Neural-network predictions for real and hypothetical materials

When RhPt2MoSc5Hf (P4mm, no. 99) is calculated with ML-DFT (r2SCAN), the shear modulus is 49 GPa.
We ran ML-r2SCANh on Ga2Pb2O7 (gallium lead oxide) (P2_1/c, no. 14) and found that its electronic permittivity is 4.89.
We ran ML-DFT (r2SCAN) on the (110) face of Nb6RhSb (niobium rhodium antimonide) (Pm-3, no. 200) and found that its surface energy is 2.33 J/m2.
When a Se vacancy (V_Se) in Cu2Ag4Ge3Pb3Se12 (P-1, no. 2) (under the most favorable growth conditions for the defect) is calculated with ML-r2SCAN+rVV10 with HSE06 band edges (remark: further charges may be stable), the formation energy with Fermi level in mid gap is 1.02 eV.
When the (100) face of Ba5Te2 (barium telluride) (C2/c, no. 15) is calculated with ML-DFT (r2SCAN), the surface energy is 0.34 J/m2.
We ran ML-r2SCAN+D4 on Nb8NiPTe8 (P2_12_12, no. 18) and found that its shear modulus is 34.5 GPa.
We ran ML-r2SCAN+rVV10 on SnCdCu2TeS3 (Cm, no. 8) (remark: without LO-TO splitting) and found that its highest zone-center phonon is 326 cm-1.
We ran ML-DFT (r2SCAN) on Sr5O13As3 (P6_3/m, no. 176) and found that its shear modulus is 34.6 GPa.
When migration of the S interstitial in YS (yttrium sulfide) (Fm-3m, no. 225) (path: the easiest) is calculated with ML-r2SCAN on a learned potential's paths, the migration barrier is 0.62 eV.
When Rb3LuAs2O8 (P-3m1, no. 164) is calculated with ML-DFT (r2SCAN), the electron effective mass is 0.45 m_e.
When the InAs0.4375P0.5625/Al0.5Ga0.5As0.375Sb0.625 interface (substrate: InP(001)) is calculated with ML-HSE06 with spin–orbit coupling (remark: this method failed a lab check), the hole barrier from the first layer into the second is -0.49 eV.
When the (321) face of Ca-Cu-Ga compound CaCu9Ga4 (I4/mcm, no. 140) is calculated with ML-DFT (r2SCAN), the surface energy is 1.40 J/m2.
We ran ML-DFT (r2SCAN) on K2Cd3O4 (potassium cadmium oxide) (R-3m, no. 166) and found that its formation energy is -1.27 eV/atom.
We ran ML-DFT (r2SCAN) on a dilute Ag solute in Al (Fm-3m) and found that its heat of solution from its element is 0.21 eV.
When a film of Zr2Pd on silicon(111), with Te segregation is calculated with ML-r2SCAN with HSE06 band edges (remark: this method failed a lab check), the electron barrier is 0.27 eV.
When Ba2NdNpO6 (barium neodymium neptunium oxide) (C2/m, no. 12) is calculated with ML-hybrid DFT (HSE06) (remark: 4f levels left out), the predicted band gap is 3.11 eV.